Estimates, from a fitted model

Columns: ML-estimated bandgap [eV]; ML-estimated T_m [K]
CdNiS2, 0.8, 1246
Ga<sub>1.59</sub>Fe<sub>0.41</sub>O<sub>3</sub>, 2.9, 1747
Ba<sub>2</sub>P<sub>1.63</sub>Sm<sub>0.37</sub>S<sub>5</sub> (P2<sub>1</sub>), 2.8, 1344
Cs2Ba2TbIn3Te9, 1.5, 1182
As<sub>2</sub>Te<sub>2</sub>O<sub>9</sub>, 3.9, 960
AsPS4, 2.6, 636
Te<sub>3</sub>Pd<sub>2</sub>O<sub>8</sub>, 2.1, 989
Na<sub>0.85</sub>Rb<sub>0.15</sub>InP<sub>2</sub>Se<sub>6</sub>, 2.1, 901
KSmGeO<sub>4</sub>, 5.2, 1713
Al<sub>0.6</sub>In<sub>0.4</sub>As<sub>0.75</sub>Sb<sub>0.25</sub>, 1.4, 1269
Ag<sub>0.99</sub>Al<sub>1.01</sub>Se<sub>1.9</sub>, 2.6, 1240
CuGa<sub>0.23</sub>In<sub>0.77</sub>Te<sub>2</sub>, 1.1, 1041
Ba<sub>5</sub>Ho<sub>8</sub>Mg<sub>4</sub>O<sub>21</sub> (I4/m), 5.2, 2156
Na<sub>2</sub>Zn<sub>3</sub>Ge<sub>2</sub>S<sub>8</sub>, 3.2, 1040
Sn<sub>0.06</sub>Ag<sub>0.94</sub>In<sub>5</sub>S<sub>8</sub>, 1.8, 1287
Mg<sub>6</sub>Ti<sub>6</sub>O<sub>24</sub>H<sub>12</sub>, 3.8, 1283